{"formula": "YAuS2", "sg": "#166", "case": "V_Y migration, ion charge: 2, path: the easiest", "xc": "ML-HSE06 on a learned potential's paths", "migration barrier [eV]": 1.4}